Estimates from a network trained on simulations (not calculations).

ML-r²SCAN predicts that trigonal FeHfTe<sub>2</sub> (10-12) (P3m1) has a work function of 4.49 eV.
ML-r²SCAN predicts that tetragonal Ca<sub>3</sub>Y<sub>2</sub>Tl<sub>6</sub>Au (001) (I-4m2) has a work function of 3.32 eV.
ML-r²SCAN predicts that the (010) surface of Al2HfN3 (Immm) has a work function of 2.24 eV.
ML-LDA gives monoclinic FeIr<sub>2</sub>Pd<sub>5</sub>Pt<sub>8</sub>Rh (40-1) (C2/m) a work function of 5.63 eV.
ML-r²SCAN predicts that cubic Sc<sub>3</sub>Si (321) (Pm-3n) has a work function of 3.20 eV.
ML-r²SCAN predicts that tetragonal Ta<sub>6</sub>W<sub>7</sub>AuSi<sub>2</sub> (001) (P4/mmm) has a work function of 4.80 eV.
ML-r²SCAN gives monoclinic In<sub>2</sub>CuGe<sub>2</sub> (311) (C2/m) a work function of 4.26 eV.
ML-r²SCAN gives the (11-20) surface of Sr2Be13B2Os2 (P3m1) a work function of 3.47 eV.
ML-r²SCAN predicts that orthorhombic La<sub>3</sub>In<sub>15</sub>Cu<sub>4</sub>Pd<sub>2</sub> (100) (Immm) has a work function of 4.08 eV.
ML-r²SCAN predicts that the (131) surface of Nd3CuGa3 (C2/m) has a work function of 3.39 eV.
ML-r²SCAN+rVV10 predicts that monoclinic SrPtAu<sub>11</sub> (31-2) (C2/m) has a work function of 4.77 eV.
ML-r²SCAN predicts that cubic ZrNiPtIn (110) (F-43m) has a work function of 4.14 eV.
ML-PBEsol gives orthorhombic Y<sub>3</sub>Au<sub>2</sub>Si<sub>3</sub> (011) (Cmcm) a work function of 3.24 eV.
ML-r²SCAN+rVV10 predicts that orthorhombic Sr<sub>3</sub>Au<sub>11</sub> (105) (Immm) has a work function of 3.83 eV.
ML-r²SCAN gives orthorhombic LiZn<sub>3</sub>Ga (011) (Cmcm) a work function of 3.90 eV.
ML-r²SCAN+rVV10 predicts that the (100) surface of ZrTaCrMoS2 (I4/mmm) has a work function of 4.04 eV.
ML-r²SCAN+rVV10 predicts that cubic Zr<sub>3</sub>TiO (110) (Pm-3m) has a work function of 3.28 eV.
ML-r²SCAN predicts that orthorhombic Th<sub>5</sub>GeS<sub>4</sub> (130) (Immm) has a work function of 2.58 eV.
ML-r²SCAN gives monoclinic Sc<sub>8</sub>W<sub>5</sub> (101) (C2/m) a work function of 3.33 eV.
ML-r²SCAN predicts that rhombohedral CoPd<sub>2</sub>H<sub>2</sub> (11-20) (R-3m) has a work function of 4.73 eV.
ML-r²SCAN predicts that rhombohedral HfMnAu<sub>4</sub>Ga<sub>2</sub> (01-12) (R-3m) has a work function of 4.57 eV.
ML-LDA predicts that orthorhombic CaLaYCo<sub>9</sub>Ge<sub>6</sub> (101) (P222<sub>1</sub>) has a work function of 3.75 eV.
ML-r²SCAN predicts that tetragonal Co<sub>2</sub>AlSb (101) (I4/mmm) has a work function of 4.53 eV.
ML-r²SCAN gives orthorhombic ScRu<sub>2</sub>SiC (131) (Cmcm) a work function of 4.38 eV.
ML-r²SCAN predicts that the (01-12) surface of Mg3Ni2 (R-3) has a work function of 3.75 eV.
ML-r²SCAN predicts that tetragonal Zn<sub>4</sub>SnRu (211) (P4/mcc) has a work function of 4.29 eV.
ML-r²SCAN+rVV10 predicts that tetragonal Nd<sub>5</sub>GeS<sub>4</sub> (210) (I4/m) has a work function of 2.64 eV.
ML-r²SCAN gives cubic Ca<sub>4</sub>MgAu (100) (F-43m) a work function of 2.85 eV.
ML-r²SCAN gives tetragonal Ti<sub>4</sub>MoBi<sub>2</sub> (110) (I4/mcm) a work function of 4.77 eV.
ML-r²SCAN predicts that trigonal ScZrSnC (10-12) (P-3m1) has a work function of 3.39 eV.
ML-r²SCAN predicts that the (112) surface of CaPt2Al2 (I4/mmm) has a work function of 4.03 eV.
ML-PBEsol predicts that cubic Cr<sub>3</sub>Al (100) (Fm-3m) has a work function of 4.12 eV.